Machine-learning estimates, not calculations

hexagonal lanthanum oxide, hafnium dopant on a lanthanum site complexed with a phosphorus dopant on a lanthanum site; estimated hybrid DFT (HSE06); pairing energy (neutral defects, positive if bound): 0.62 eV
MgO in Fm-3m, Ag on Mg's site next to La on Mg's site; surrogate hybrid DFT (HSE06); pairing energy (E_F at midgap, positive if bound): 0.52 eV
zinc-blende GaP in F-43m, In on Ga's site next to O on P's site; surrogate hybrid DFT (HSE06); pairing energy ((In_Ga–O_P)[−] formed from In_Ga[0] + O_P[−], positive if bound): 0.63 eV
InGaZnO4 in P2/m, N on O's site next to interstitial Be, an ordered alloy; surrogate hybrid DFT (HSE06); pairing energy ((N_O–Be_i)[2+] formed from N_O[0] + Be_i[2+], positive if bound): 0 eV
4H-silicon carbide, gallium dopant on a silicon site complexed with a potassium interstitial defect; ML-estimated hybrid DFT (HSE06); pairing energy (neutral defects, positive if bound): 3.59 eV
zincite (zinc oxide), lanthanum dopant on a zinc site complexed with a niobium dopant on a zinc site; ML-predicted hybrid DFT (HSE06); pairing energy ((La_Zn–Nb_Zn)[+] formed from La_Zn[+] + Nb_Zn[+] + e⁻, positive if bound): -0.2 eV
beta-gallium oxide in C2/m, scandium dopant on a gallium site complexed with a potassium interstitial defect; ML-predicted hybrid DFT (HSE06); pairing energy (neutral defects, positive if bound): 0.12 eV
rhombohedral lanthanum aluminate, phosphorus dopant on a lanthanum site complexed with an aluminum monovacancy; ML-predicted hybrid DFT (HSE06); pairing energy ((P_La–V_Al)[3+] formed from P_La[2+] + V_Al[+], positive if bound): 0.7 eV
zircon-type hafnium silicate, chlorine dopant on an oxygen site complexed with a nickel dopant on a hafnium site; ML-estimated hybrid DFT (HSE06); pairing energy (neutral defects, positive if bound): 6.37 eV
alpha-quartz silica, beryllium dopant on a silicon site complexed with a gallium dopant on a silicon site; ML-hybrid DFT (HSE06); pairing energy (neutral defects, positive if bound): 1.52 eV
monoclinic HfO2 in P21/c, Ag on Hf's site next to a vacancy of O; estimated hybrid DFT (HSE06); pairing energy (neutral defects, positive if bound): 7.17 eV
tetragonal strontium titanate in I4/mcm, titanium monovacancy complexed with a manganese interstitial defect; estimated hybrid DFT (HSE06); pairing energy (Fermi level at the host's own trapped hole's level, positive if bound): 0.56 eV
anatase titanium dioxide in I41/amd, manganese dopant on a titanium site complexed with a sulfur dopant on an oxygen site; estimated hybrid DFT (HSE06); pairing energy (E_F at the CBM, positive if bound): 0.27 eV
zinc blende indium phosphide, niobium dopant on an indium site complexed with a zinc dopant on an indium site; ML-predicted hybrid DFT (HSE06); pairing energy (E_F at the CBM, positive if bound): 0.03 eV
c-indium oxide, aluminum dopant on an indium site complexed with a molybdenum dopant on an indium site; ML-predicted hybrid DFT (HSE06); pairing energy ((Al_In–Mo_In)[2+] formed from Al_In[0] + Mo_In[2+], positive if bound): 0.13 eV
α-gallium nitride, fluorine dopant on a nitrogen site complexed with a potassium interstitial defect; ML-hybrid DFT (HSE06); pairing energy (E_F at the CBM, positive if bound): 0.47 eV
cubic ceria, carbon dopant on an oxygen site complexed with a sodium interstitial defect; surrogate hybrid DFT (HSE06); pairing energy (neutral defects, positive if bound): 1.41 eV
alpha-alumina, germanium dopant on an aluminum site complexed with a nitrogen interstitial defect; ML-hybrid DFT (HSE06); pairing energy ((Ge_Al–N_i)[+] formed from Ge_Al[+] + N_i[0], positive if bound): 0.12 eV
baddeleyite (zirconia), aluminum dopant on a zirconium site complexed with an indium dopant on a zirconium site; estimated hybrid DFT (HSE06); pairing energy (neutral defects, positive if bound): 1.53 eV
cubic boron nitride in F-43m, tin dopant on a boron site complexed with a chlorine interstitial defect; ML-hybrid DFT (HSE06); pairing energy ((Sn_B–Cl_i)[+] formed from Sn_B[+] + Cl_i[0], positive if bound): 0.49 eV
β-silicon nitride in P63/m, bromine dopant on a nitrogen site complexed with a scandium dopant on a silicon site; estimated hybrid DFT (HSE06); pairing energy (neutral defects, positive if bound): 3.78 eV
zinc blende Si0.5Ge0.5, oxygen dopant on a germanium site complexed with a fluorine interstitial defect, an ordered alloy; estimated hybrid DFT (HSE06); pairing energy (E_F at the VBM, positive if bound): 1.65 eV
2H-aluminum nitride, iodine dopant on a nitrogen site complexed with a tellurium dopant on a nitrogen site; ML-estimated hybrid DFT (HSE06); pairing energy (E_F at the VBM, positive if bound): -1.46 eV
2H-tungsten diselenide, aluminum dopant on a tungsten site complexed with a sulfur dopant on a selenium site; ML-predicted hybrid DFT (HSE06); pairing energy (neutral defects, positive if bound): 0.22 eV